Ca2AgN [P-1, triclinic] / ML-DFT-PBEsol / resistivity at 300 K: 36.0 μΩ cm
Sr2Cd(BO3)2 [C2/m, monoclinic] / ML-DFT-r2SCAN / mean electron effective mass: 0.50 electron masses
orthorhombic bismuth trifluoride (010)/monoclinic strontium germanate (10-1) / ML-r2SCAN+rVV10 with HSE06 band edges / valence offset (film less substrate): -0.95 eV
amorphous Al53Hf42Ni5 oxide / ML-r2SCAN+rVV10 (remark: a learned potential made the glass) / Young's modulus: 154 GPa
amorphous WO3–Nb2O5–La2O3–TiO2 (58.2 mol% WO3, 15.8 mol% Nb2O5, 10.8 mol% La2O3, 15.2 mol% TiO2) / ML-r2SCAN+rVV10 (remark: a learned potential made the glass) / Young's modulus: 47.0 GPa
OsGaP [Aea2, orthorhombic] / ML-DFT-r2SCAN / shear modulus: 109 GPa
amorphous ZrO2–SiO2–La2O3 (67.7 mol% ZrO2, 26.5 mol% SiO2, 5.8 mol% La2O3) / ML-r2SCAN+rVV10 (remark: a learned potential made the glass) / density: 4.85 g/cm³
Ca4V3O7(010) surface [Immm, orthorhombic], from the bulk band edges / ML-r2SCAN+U / ionization potential: 2.06 eV